Rough figures, taken from calculations and perturbed at random.

The approximate PBE0 result for the binding energy E_b for V_La^× + H_i^• → (V_La–H_i)^• (isolated defects minus complex) of the (H_i–V_La) defect complex in rhombohedral LAO (R-3c) (remark: the host may rearrange around v_La–H_i(+1)) is about 1.50 eV.
At the approximate hybrid DFT (HSE06) level, the binding energy E_b for C_N^× + V_N^• → (C_N–V_N)^• (isolated defects minus complex) for C on N's site next to a vacancy of N in Si2N2O (Cmc21) (remark: C_N–v_N(+1) can rearrange into a lower defect; C_N–v_N can rearrange into a lower defect; v_N can rearrange into a lower defect) is 0.3 eV.
When the (Bi_Si–Bi_Si) defect complex in diamond cubic silicon is treated with approximate hybrid DFT (HSE06), the binding energy E_b for Bi_Si^• + Bi_Si^• → (Bi_Si–Bi_Si)^•• (isolated defects minus complex) is -0.3 eV.
Here the binding energy E_b for B_Ga^× + Si_Ga^• → (B_Ga–Si_Ga)^• (isolated defects minus complex) for B on Ga's site next to Si on Ga's site in wurtzite GaN (P63mc) is given by approximate hybrid DFT (HSE06) as 0.0 eV.
The binding energy E_b for Na_Zn′ + H_i^• → (Na_Zn–H_i)^× (isolated defects minus complex) obtained with approximate DFT (r2SCAN) for the (H_i–Na_Zn) defect complex in B4 zinc(II) oxide (remark: a level of Na_Zn may be missing) is about 0.45 eV.
As for La on Hf's site next to interstitial H in HfO2 (Pca21) (remark: the host may rearrange around La_Hf–H_i(+2); the host may rearrange around La_Hf(+2)), the binding energy E_b for Fermi level at the host's own trapped hole's level (isolated defects minus complex) with approximate hybrid DFT (HSE06) comes out at about -0.32 eV.
The approximate hybrid DFT (HSE06) data give the binding energy E_b for Fermi level at the conduction band minimum (isolated defects minus complex) for the (Te_P–Si_Ga) defect complex in zinc blende gallium(III) phosphide as about 1.32 eV.
